ML-r2SCAN gives a-Si-Mg-Al-O (cation ratio Si:Mg:Al = 54:24:22) (remark: a learned potential made the glass) an estimated bandgap with tail states of 4.38 eV.
ML-r2SCAN+rVV10 predicts that the WSi-terminated W<sub>5</sub>Si<sub>3</sub>(110) (W5Si3 type)/Au(111) interface (remark: this method failed a lab check) has a reversible work per unit area to separate the interface into two free surfaces of 3.30 J m-2.